Estimates for ideal, clean interfaces

We ran estimated r²SCAN+rVV10 on a film of fcc Pd(110) on rhombohedral CsICl2(01-12) (remark: this method failed a lab check: work of separation) and found that its work of separation is 1.23 J/m².
We ran estimated r²SCAN+rVV10 on a film of cubic LuMg(110) on cubic TiPtGe(110) (remark: this method failed a lab check: work of separation) and found that its work of separation is 3.15 J/m².
When a film of MAX-phase V2GaC(0001) on rhombohedral CaPtF6(01-12) is calculated with estimated r²SCAN+rVV10 (remark: this method failed a lab check: work of separation), the work of separation is 4.75 J/m².
When P42/mnm GeO2(110) on R3m RbIO3(11-20) is calculated with estimated r²SCAN+rVV10, the work of separation is 1.3 J/m².
When a film of cubic antiperovskite Ca3PN(110) on rhombohedral BaTiO3(11-20) is calculated with estimated r²SCAN+rVV10, the work of separation is 0.83 J/m².
We ran estimated r²SCAN+rVV10 on a film of cubic MgPd(100) on tetragonal MgF2(110) (remark: this method failed a lab check: work of separation) and found that its work of separation is 0.89 J/m².
We ran estimated r²SCAN+rVV10 on Immm V3B4(110) on Fm-3m YSb(100) and found that its work of separation is 2.27 J/m².
We ran estimated r²SCAN+rVV10 on a film of hexagonal NiSb(10-11) on cubic AgCl(100) (remark: this method failed a lab check: work of separation) and found that its work of separation is 1.31 J/m².
We ran estimated r²SCAN+rVV10 on a film of fcc Pt(100) on tetragonal CaHCl(001) (remark: this method failed a lab check: work of separation) and found that its work of separation is 0.64 J/m².
We ran estimated r²SCAN+rVV10 on a film of C15 ScNi2(111) on hexagonal VB2(10-12) and found that its work of separation is 4.43 J/m².
We ran estimated r²SCAN+rVV10 on a film of orthorhombic BiVO4(010) on monoclinic AlGa3N4(010) [wurtzite (11-20)] and found that its work of separation is 1.72 J/m².
When a film of orthorhombic PtGe2(110) on rock-salt LiH(100) is calculated with estimated r²SCAN+rVV10 (remark: this method failed a lab check: work of separation), the work of separation is 0.43 J/m².
We ran estimated r²SCAN+rVV10 on a film of orthorhombic Pd2B(010) on tetragonal MgF2(100) (remark: this method failed a lab check: work of separation) and found that its work of separation is 0.7 J/m².
We ran estimated r²SCAN+rVV10 on a film of fcc Cu(100) on tetragonal CuAlSe2(101) (remark: this method failed a lab check: work of separation) and found that its work of separation is 1.48 J/m².
We ran estimated r²SCAN+rVV10 on a film of anti-ThCr2Si2-type Gd2BiO2(101) on cubic HoTl(110) and found that its work of separation is 1.63 J/m².
When Ni(111)/LaInO3(010) (orthorhombic perovskite structure) is calculated with estimated r²SCAN+rVV10 (remark: this method failed a lab check: a work of adhesion's change between two substrates), the work of separation is 2.2 J/m².
We ran estimated r²SCAN+rVV10 on a film of orthorhombic Zr3AlN(010) on bcc Ta(110) and found that its work of separation is 4.28 J/m².
When a film of α-Ga(001) on cubic ErSb(100) is calculated with estimated r²SCAN+rVV10, the work of separation is 1.1 J/m².
We ran estimated r²SCAN+rVV10 on a film of monoclinic TiO(20-1) on tetragonal CaHI(001) (remark: this method failed a lab check: work of separation) and found that its work of separation is 0.49 J/m².
When Fm-3m BaF2(111) on R-3 ZnGeO3(0001) is calculated with estimated r²SCAN+rVV10, the work of separation is 0.62 J/m².
When a film of CsCl-type NdCd(100) on orthorhombic VB(001) is calculated with estimated r²SCAN+rVV10, the work of separation is 3.44 J/m².
When AgMg(110)/CaO(001) (rock salt structure) is calculated with estimated r²SCAN+rVV10 (remark: this method failed a lab check: a work of adhesion's change between two substrates), the work of separation is 0.69 J/m².
We ran estimated r²SCAN+rVV10 on a film of grossite CaAl4O7(100) on trigonal SrGeTeO6(11-20) and found that its work of separation is 1.74 J/m².
When Rh(111)/Sr-terminated SrZrO3(101) (orthorhombic perovskite structure) is calculated with estimated r²SCAN+rVV10 (remark: this method failed a lab check: a work of adhesion's change between two substrates), the work of separation is 1.16 J/m².
When a film of InSe(0001) [P-6m2] on α-Mg3Sb2(0001) is calculated with estimated r²SCAN+rVV10, the work of separation is 0.37 J/m².
When Fm-3m Pt(111) on Fm-3m Rb2SnCl6(100) is calculated with estimated r²SCAN+rVV10 (remark: this method failed a lab check: work of separation), the work of separation is 0.39 J/m².
When Fm-3m ThO2(111) on Fm-3m BaF2(111) is calculated with estimated r²SCAN+rVV10, the work of separation is 0.52 J/m².
When Im-3m Fe(110) on Fm-3m Ar(100) is calculated with estimated r²SCAN+rVV10 (remark: this method failed a lab check: work of separation), the work of separation is 0.12 J/m².
When a film of orthorhombic RuB2(001) on hexagonal Pd2Si(11-21) is calculated with estimated r²SCAN+rVV10, the work of separation is 3.52 J/m².
We ran estimated r²SCAN+rVV10 on Fm-3m Cu(110) on Fm-3m Rb2Se(110) (remark: this method failed a lab check: work of separation) and found that its work of separation is 0.81 J/m².
When Pnma Ir3Si4(100) on P-6m2 WC(10-10) is calculated with estimated r²SCAN+rVV10, the work of separation is 3.41 J/m².
When a film of hexagonal TaSi2(0001) on bcc W(110) is calculated with estimated r²SCAN+rVV10, the work of separation is 5.11 J/m².